Approximate values from a learned model for real and hypothetical materials (not calculations):

We ran ML-r2SCAN with HSE06 band edges on a P-on-Al antisite defect in AlInP₂ in P4̄m2, No. 115 (remark: further charges may be stable) and found that its transition level above valence band (0/-1) is 1.98 eV.
We ran ML-r2SCAN with HSE06 band edges on a B-for-O substitution in AgNb₃O₈ in Cmcm, No. 63 (remark: further charges may be stable) and found that its transition level above valence band (0/-1) is 2.06 eV.